Estimates, from a fitted model

For each compound: ML-estimated fundamental gap [eV]; ML-estimated static dielectric constant; ML-estimated thermal conductivity κ [W/(m K)]; ML-estimated Debye temperature θ_D [kelvin]; ML-estimated volume per atom [Å³ per atom]
Tl2MgC2O6: 3.97 12.9 1.4 258 14.2
Ag2HgSiS4: 2.20 11.6 0.40 208 22
La2In0.0495Ga0.2805SbS5: 1.86 23.8 0.9 257 24
ScCuAs2Se6: 1.02 18.9 1.4 197 24
NaGaSn2S6: 2.59 10.2 1.3 229 24
orthorhombic KB2.95Sb0.05S5 (#33): 3.03 7.9 2.7 282 21
strontium hafnium nitride (Sr4HfN4): 1.68 15.1 2.2 308 19.5
Cs2CBr4: 4.30 5.9 0.47 99.5 38
Sb0.15Bi0.85CoO3: 1.86 26.6 2.3 326 12.9
Y2Te2.04Se0.96: 1.29 16.6 1.6 215 31
gadolinium silver telluride (GdAgTe2): 1.10 18.2 0.9 178 29
MnSiS4: 2.40 9.2 3.4 308 21
In0.05Ga0.95As0.3Sb0.7: 0.66 15.4 7.1 282 27
LiCuSnHgSe4: 0.76 14.7 1.1 199 25
NaGd0.03Tb0.97SiS4: 3.47 11.2 1.3 270 23
Fe2MnIrO6: 0.89 18.8 5.6 440 10.5
orthorhombic KEuS4F (#62): 1.57 10.2 1.3 219 23
Rb2SCl6: 2.57 7.4 0.8 177 27
RbEr2Tl3In6Te14: 1.02 17.4 0.43 142 34
tantalum sulfide (TaS5): 1.04 8.9 6.1 198 22
Cs0.1K0.9AsS2: 2.30 10.8 1.2 184 28
RbCeAs0.02P1.98S6: 2.55 9.1 0.9 216 25
lithium indium aluminum sulfide (LiIn0.05Al0.95S2): 4.57 6.9 5.9 401 19.9
TiPb2Cl2O3: 3.28 32.0 1.0 212 18.9
K2HgTe2: 1.90 9.6 0.66 129 38
zinc gallium oxide (Zn0.95Ga0.05O): 3.33 8.5 20 429 12.0
Zn2SiSe4: 2.96 9.3 2.3 256 23
Sn3SbInTe6: 0.40 82 0.48 161 32
Zn0.21Hg0.79Te (R3m): 0.17 17.8 1.0 147 33
Bi2Cr0.2I3.8O13: 2.71 18.1 1.1 226 15.5
Eu3Ag2Sn1.88Si0.12Se8: 1.76 14.8 0.65 175 27
CeO3Pr: 2.38 23.3 2.4 362 15.8